MgMn4O8 [R-3m, rhombohedral], (10-14) slab, from the bulk band edges
functional: ML-DFT-HSE06
ionization potential (IP): 6.78 eV

Ti3Ge2Ir3Ru2O20 [I-4m2, tetragonal]
functional: ML-DFT-r2SCAN
shear modulus G: 105 GPa

amorphous Sb0.46Se0.44Sn0.1
functional: ML-r2SCAN+rVV10
remark: a learned potential made the glass
tensile modulus: 25.1 GPa

cubic C (100)/tetragonal TlInSe2 (110) stack
functional: ML-r2SCAN+rVV10
remark: this method failed a lab check
work per unit area to separate the interface into two free surfaces: 0.77 J m⁻²

KLiScBr5 [C2/c, monoclinic], temp. 300 K
functional: ML-r2SCAN+rVV10
lattice thermal conductivity without isotope scattering: 0.58 W/m-K

SiO2/HfO2 (amorphous, oxide dipole layer with Pa/La = 50/50, Pa + La dose: 3.6×10¹⁴ atoms/cm²)
functional: ML-DFT-r2SCAN
remark: a learned potential made the glass; this method failed a lab check; the HfO2 is largely crystalline
threshold voltage shift: -0.348 V

amorphous Se0.41Ge0.21S0.2As0.18
functional: ML-r2SCAN+rVV10
remark: a learned potential made the glass
density: 3.84 g/cc

SrSc2S4 [Pnma, orthorhombic], Dy-for-Sc substitution
functional: ML-DD-RSH-CAM
remark: further charges may be stable; 4f levels left out
charge-state transition level (+1/0) referenced to the VBM: 0.01 eV

single-layer GaS supported on TiN (110)
functional: ML-r2SCAN+rVV10 with HSE06 band edges
remark: this method failed a lab check
electron barrier height: 0.87 eV

Hf3Al6Sn2Bi2Pt21 [R32, rhombohedral]
functional: ML-DFT-r2SCAN
predicted bandgap energy: 0.00 eV

amorphous Se0.65Ge0.28S0.07
functional: ML-r2SCAN+rVV10
remark: a learned potential made the glass
ΔE_f: -0.17 eV/atom

Zn6Se2SO3 [R32], (02-27) surface, from the bulk band edges
functional: ML-DFT-r2SCAN
ionization potential (IP): 6.02 eV

cubic ScAl3 (110)/trigonal GeO2 (10-11) stack
functional: ML-r2SCAN+rVV10 with HSE06 band edges
remark: this method failed a lab check
electron barrier height: 0.25 eV

amorphous S0.58Sb0.19Ge0.15As0.08
functional: an ML model of a learned potential
density: 3.43 g/cc

R-3m YOF(0001) on F-43m AlP(110)
functional: ML-r2SCAN+rVV10 with HSE06 band edges
valence band offset of YOF with respect to AlP: -2.95 eV

cubic KH (100)/TiO2 (112) (I4_1/amd) heterostructure
functional: ML-r2SCAN+rVV10 with HSE06 band edges
valence band offset of KH with respect to TiO2: 3.05 eV

calcium ferrite-type SrSc2O4, N-for-O substitution
functional: ML-r2SCAN with HSE06 band edges
remark: further charges may be stable
charge-state transition level (+1/0) referenced to the VBM: 1.08 eV

CuSi2 [C2/m, monoclinic], (112) slab
functional: ML-DFT-r2SCAN
surface energy γ: 0.92 J m⁻²

Yb2ScTaO6 [P2_1/c, monoclinic]
functional: ML-DFT-r2SCAN
effective mass of holes: 22.4 m0

orthorhombic NdBO3 (011)/orthorhombic Al4CO4 (110) stack
functional: ML-r2SCAN+rVV10
remark: this method failed a lab check
work per unit area to separate the interface into two free surfaces: 1.53 J m⁻²

HgV2O6 [P-1, triclinic]
functional: ML-PBEsol+U
total (electronic + ionic) dielectric constant: 18.8

TiAu5Zn4 [Pmmm, orthorhombic]
functional: ML-DFT-r2SCAN
incompressibility: 136 GPa

SrCuPb2O4 [Cm, monoclinic]
functional: ML-DFT-r2SCAN
formation energy: -1.52 eV/atom

ordered Sr1.5Ca1.5ScIn4 [P6_3/mmc, hexagonal]
functional: ML-DFT-r2SCAN
plasma frequency ω_p: 2.33 eV